{"formula": "La5Zn2BiPAu5", "sg": "P3m1", "case": "(11-20) face", "xc": "ML-DFT-r2SCAN", "work function φ [eV]": 3.38}
{"formula": "amorphous Bi61Ni39 oxide", "xc": "ML-r2SCAN+rVV10", "remark": "a learned potential made the glass", "mass density ρm [g/cm^3]": 7.98}
{"formula": "Fm-3m Na2O(111)/P-1 Bi4O7(010) interface", "xc": "ML-r2SCAN+rVV10 with HSE06 band edges", "valence-band offset (Na2O minus Bi4O7) [eV]": 0.15}
{"formula": "SiGe (Ge content 90.625%)–SiSn (Sn content 12.5%) heterointerface grown on GaAs(110)", "xc": "ML-HSE06+SOC", "remark": "this method failed a lab check", "conduction-band offset (Si0.875Sn0.125 minus Si0.09375Ge0.90625) [eV]": -0.30}
{"formula": "potassium vanadium sulfide K3VS4", "sg": "Pnma", "case": "at 300 K", "xc": "ML-DFT-r2SCAN", "lattice thermal conductivity κl in the absence of isotopic disorder [W m⁻¹ K⁻¹]": 0.42}
{"formula": "In(101) on a MgF2(110) substrate", "xc": "ML-r2SCAN+rVV10 with HSE06 band edges", "Schottky barrier height for electrons [eV]": 2.33}
{"formula": "CdAsS3", "sg": "C2/m", "case": "(31-1) surface", "xc": "ML-r2SCAN+rVV10", "surface energy per unit area [J/m²]": 0.33}
{"formula": "ZnSi6TeSe12", "sg": "Pmn21", "case": "(110) surface", "xc": "ML-DFT-r2SCAN", "E_vac − E_VBM [eV]": 5.68}
{"formula": "SmWO4Br", "sg": "C2/m", "xc": "ML-r2SCAN+rVV10", "remark": "4f levels left out", "predicted electronic band gap [eV]": 2.74}
{"formula": "intermetallic NiIn2Ga4", "sg": "Amm2", "xc": "ML-DFT-r2SCAN", "predicted electronic band gap [eV]": 0.00}
{"formula": "glassy titanium-niobium-silicon (62 at.% Ti, 17 at.% Nb and 21 at.% Si)", "xc": "ML-DFT-r2SCAN", "remark": "a learned potential made the glass", "mass density ρm [g/cm^3]": 5.18}
{"formula": "BaZn(TeO3)2", "sg": "Pnma", "xc": "ML-PBE0", "predicted electronic band gap [eV]": 5.32}
{"formula": "Hf19.2Zr19.2O30.8N30.8 glass", "xc": "ML-r2SCAN+rVV10", "remark": "a learned potential made the glass", "ΔEf [eV/atom]": -2.66}
{"formula": "β-Al1.25In0.5Ga0.25O3–β-(Al0.625Ga0.375)2O3 heterointerface grown on β-Al1.25In0.25Ga0.5O3(001)", "xc": "an ML model of a dielectric-dependent hybrid+SOC", "remark": "this method failed a lab check", "valence-band offset (β-Al1.25In0.5Ga0.25O3 minus β-Al1.25Ga0.75O3) [eV]": 0.18}
{"formula": "P-3m1 MgBr2(0001) deposited on R-3c Ba3W2O9(11-23), coincidence cell 3", "xc": "ML-r2SCAN+rVV10", "remark": "this method failed a lab check", "W_sep [J/m²]": 0.23}
{"formula": "Gd3Lu4CoH8O8", "sg": "P-4", "xc": "ML-DFT-r2SCAN", "shear modulus G [GPa]": 78}
{"formula": "copper magnesium telluride CuMg3Te4", "sg": "Pm-3m", "xc": "ML-DFT-r2SCAN", "bulk modulus B [GPa]": 55}
{"formula": "Mn2FeCu12Pd45", "sg": "P4/m", "xc": "ML-DFT-r2SCAN", "bulk modulus B [GPa]": 181}
{"formula": "Sr2ZrO4", "sg": "P1", "xc": "ML-DFT-r2SCAN", "valence-band hole effective mass [mₑ]": 6.6}
{"formula": "PtTe/monolayer MoSe2", "xc": "ML-r2SCAN+rVV10", "unrelaxed work of adhesion [J/m²]": 0.33}
{"formula": "Ti14.9Sn14.9Al2.4Zn2.4O65.5 glass", "xc": "ML-r2SCAN+rVV10", "remark": "a learned potential made the glass", "modulus of elasticity [GPa]": 125}
{"formula": "amorphous Hf54Al30Ta16 oxide", "xc": "ML-r2SCAN with HSE06's shift", "remark": "a learned potential made the glass; this method failed a lab check", "predicted optical gap E_opt from Tauc extrapolation [eV]": 5.07}
{"formula": "zirconium tin oxide Zr2SnO6", "sg": "P-1", "case": "Al atom occupying a Sn lattice site (Al_Sn)", "xc": "ML-DFT-HSE06", "remark": "further charges may be stable", "(0/-) thermodynamic transition level above the valence band edge [eV]": 1.07}
{"formula": "As2S3", "sg": "P21/c", "case": "N atom occupying a S lattice site (N_S), in the growth that favours it most", "xc": "ML-r2SCAN+rVV10 with HSE06 band edges", "remark": "further charges may be stable", "formation energy for EF in the middle of the band gap [eV]": 2.46}
{"formula": "hafnium oxide Hf6O5", "sg": "C2/m", "case": "(10-1) face", "xc": "an ML model of the study of adsorption in HSE06+D4 (starting from r2SCAN's structures)", "adsorption energy ΔE_H calculated with HSE06+D4 [eV]": -0.77}
{"formula": "tin nitride Sn3N4", "sg": "Fd-3m", "case": "(111) face, from the bulk band edges", "xc": "ML-DFT-HSE06", "E_vac − E_VBM [eV]": 6.20}
{"formula": "amorphous Zr54Al28Si18 oxide", "xc": "ML-DFT-r2SCAN", "remark": "a learned potential made the glass", "DC dielectric constant": 14.8}
{"formula": "4H-SiC(000-1) contacted by V3Si", "xc": "ML-DFT-r2SCAN", "interface energy E_int [J/m²]": 1.97}
{"formula": "RbPO3", "sg": "P21/c", "case": "Rb and P on each other's sites, charge: 0", "xc": "ML-DFT-r2SCAN", "energy cost of swapping two nearby atoms [eV]": 5.91}
{"formula": "tantalum sulfide Ta3S5", "sg": "P1", "xc": "ML-DFT-r2SCAN", "formation energy per atom [eV/atom]": -1.23}
{"formula": "cubic ZnTe", "case": "(331) face, from the bulk band edges", "xc": "ML-r2SCAN+rVV10", "E_vac − E_VBM [eV]": 5.39}
{"formula": "strontium nickel silicide Sr3Ni2Si3", "sg": "Cmcm", "case": "neutral Ni vacancy defect (Vac_Ni), Ni-rich", "xc": "ML-DFT-r2SCAN", "ΔEf [eV]": 1.42}